{"compound": "Zr (0001)/ZnSiAs2 (100), fit 2", "method": "ML-r2SCAN+rVV10 with HSE06 band edges", "remark": "this method failed a lab check", "Schottky barrier Φ_n [eV]": 1.11}
{"compound": "I4/mcm V5Si3(110) on I4/mmm Ba2ZrS4(001)", "method": "ML-r2SCAN+rVV10 with HSE06 band edges", "remark": "this method failed a lab check", "Schottky barrier Φ_n [eV]": -0.96}
{"compound": "TiW (110) [bcc (110)]/BaTe3 (100)", "method": "ML-r2SCAN+rVV10 with HSE06 band edges", "remark": "this method failed a lab check", "Schottky barrier Φ_n [eV]": 0.98}
{"compound": "TiRu (100)/tetragonal ZrO2 (001)", "method": "ML-r2SCAN+rVV10 with HSE06 band edges", "remark": "this method failed a lab check", "Schottky barrier Φ_n [eV]": 1.06}